Crystal, Symmetry, System, Functional, Remark, Predicted gap at face [eV]
(410) RbLi₆(LaO₃)₂F surface, #62, -, ML-DFT-r2SCAN, -, 2.99
Zn2GeP4, Pnma, (100) surface, ML-DFT-r2SCAN, -, 0.49
(01-12) Gd₂O₃ surface, #167, -, ML-DFT-r2SCAN, -, 3.43
(001) CaSnAs₂ surface, #122, -, ML-DFT-r2SCAN, -, 0.64
(100) AgB₄O₆F surface, #5, -, ML-DFT-r2SCAN, -, 3.78
(010) CsVO₂Cl₆ surface, #14, -, ML-DFT-r2SCAN, -, 1.56
LiNb2F12, P-1, (101) surface, ML-r2SCAN+rVV10, -, 2.29
(10-11) NaSmSe₂ surface, #166, -, ML-DFT-r2SCAN, 4f levels left out, 2.09
(11-20) ScZrSbO₆ surface, #163, -, ML-DFT-r2SCAN, -, 3.23
(001) Sc₂XeCl₁₀ surface, #2, -, ML-r2SCAN+U+rVV10, -, 2.36
(100) K₂UOSe₃ surface, #71, -, ML-DFT-r2SCAN, -, 0.54
(101) Rb₂PoI₆ surface, #128, -, ML-r2SCAN+rVV10, -, 1.85